Estimates for ideal, clean interfaces

surrogate r²SCAN+rVV10 run on cubic ZrO2 (111) on cubic GeTe (111) finished: work of separation W_sep = 0.63 J/m2
surrogate r²SCAN+rVV10 run on VRh3 (100) on YGa2 (10-11) finished: work of separation W_sep = 3.78 J/m2
surrogate r²SCAN+rVV10 run on LaVO4 (001) on RbLuO2 (10-14) finished: work of separation W_sep = 0.87 J/m2
surrogate r²SCAN+rVV10 run on Cu3Al (001) on CaAgP (10-10) (remark: this method failed a lab check: work of separation) finished: work of separation W_sep = 2.14 J/m2
surrogate r²SCAN+rVV10 run on Ru2B3 (10-10) on β-Co (111) finished: work of separation W_sep = 4.62 J/m2
surrogate r²SCAN+rVV10 run on Im-3m Ta(110) on Pbam Bi2Al4O9(010) (remark: this method failed a lab check: work of separation) finished: work of separation W_sep = 2.02 J/m2
surrogate r²SCAN+rVV10 run on I4/mcm Ta2Ni(110) on R-3c Fe2O3(0001) (remark: this method failed a lab check: work of separation) finished: work of separation W_sep = 4.51 J/m2
surrogate r²SCAN+rVV10 run on ScGe (010) on CoB (210) finished: work of separation W_sep = 3.1 J/m2
surrogate r²SCAN+rVV10 run on CuCrO2 (1-102) on GeSe (100) finished: work of separation W_sep = 0.59 J/m2
surrogate r²SCAN+rVV10 run on TiB2 (10-11) on ZnWO4 (110) (remark: this method failed a lab check: work of separation) finished: work of separation W_sep = 1.95 J/m2
surrogate r²SCAN+rVV10 run on Pm-3m Sc3InN(111) on R-3m PdCoO2(0001) finished: work of separation W_sep = 5.56 J/m2
surrogate r²SCAN+rVV10 run on CoAl (110) coating on VSi-terminated A15-structured V3Si (001) (remark: this method has passed no lab check, and failed one on pairs that react) finished: work of separation W_sep = 4.36 J/m2
surrogate r²SCAN+rVV10 run on I4/mcm Ta2B(001) on P4/nmm AgLaOS(102) (remark: this method failed a lab check: work of separation) finished: work of separation W_sep = 2.28 J/m2
surrogate r²SCAN+rVV10 run on TiB2 (0001) on Al4C3 (0001) (remark: this method failed a lab check: work of separation) finished: work of separation W_sep = 2.71 J/m2
surrogate r²SCAN+rVV10 run on Mo2B (101) on tetragonal MoO2 (101) finished: work of separation W_sep = 3.49 J/m2
surrogate r²SCAN+rVV10 run on Fm-3m CoSi2(111) on Pm-3m TiIr3(111) finished: work of separation W_sep = 4.37 J/m2
surrogate r²SCAN+rVV10 run on P21/m Ta2Se3(10-1) on Pnma Ca2SiO4(100) (remark: this method failed a lab check: work of separation) finished: work of separation W_sep = 0.46 J/m2
surrogate r²SCAN+rVV10 run on YPt3 (100) on FePt (101) finished: work of separation W_sep = 3.39 J/m2
surrogate r²SCAN+rVV10 run on SiTe2 (0001) on Ta2B (101) finished: work of separation W_sep = 2.88 J/m2
surrogate r²SCAN+rVV10 run on ScAl3 (111) on SnSb2Te4 (0001) (remark: this method failed a lab check: work of separation) finished: work of separation W_sep = 0.84 J/m2
surrogate r²SCAN+rVV10 run on Fd-3m Y2Ti2O7(100) on I41/a CaWO4(001) finished: work of separation W_sep = 1.32 J/m2
surrogate r²SCAN+rVV10 run on NiS (11-20) on CaTi2O4 (021) finished: work of separation W_sep = 3.26 J/m2
surrogate r²SCAN+rVV10 run on P63/mmc Tl(10-11) on Fm-3m Au(100) finished: work of separation W_sep = 1.74 J/m2
surrogate r²SCAN+rVV10 run on Ta2GaC (0001) on CoSn (10-10) finished: work of separation W_sep = 4.45 J/m2
surrogate r²SCAN+rVV10 run on Ge (100) on IrP3 (100) finished: work of separation W_sep = 1.58 J/m2
surrogate r²SCAN+rVV10 run on TaN (10-10) [P-6m2] on YNi2 (111) finished: work of separation W_sep = 2.96 J/m2
surrogate r²SCAN+rVV10 run on Fm-3m Pb(100) on Fm-3m Au(111) finished: work of separation W_sep = 1.61 J/m2
surrogate r²SCAN+rVV10 run on Pd (111) coating on Ta-terminated TaN (0001) (ε-TaN type) (remark: this method has passed no lab check, and failed one on pairs that react) finished: work of separation W_sep = 5.67 J/m2
surrogate r²SCAN+rVV10 run on I4/m Nb5Se4(110) on P4/mmm FePt(100) finished: work of separation W_sep = 2.37 J/m2
surrogate r²SCAN+rVV10 run on A15 W (110) on Pt2Si3 (0001) finished: work of separation W_sep = 4.32 J/m2
surrogate r²SCAN+rVV10 run on I4/mcm CuAl2(110) on R-3m Sb(01-15) finished: work of separation W_sep = 1.05 J/m2
surrogate r²SCAN+rVV10 run on TbZn (110) on Zr5Te6 (11-20) finished: work of separation W_sep = 1.83 J/m2